CrCuP2 (Pmma) was studied in ML-r2SCAN, where its width of hyperbolic range equals 0.000 eV.
Within ML-r2SCAN, Sr2ScNi7P3 (I-4m2, No. 119) is found to have a width of hyperbolic range of 0.000 eV.
Within ML-r2SCAN, Ta2Cr19Co4Mo6 (Pmmm, No. 47) is found to have a width of hyperbolic range of 0.000 eV.
Within ML-r2SCAN, Sr2PtCu3Au4 (P-4m2) is found to have a width of hyperbolic range of 0.000 eV.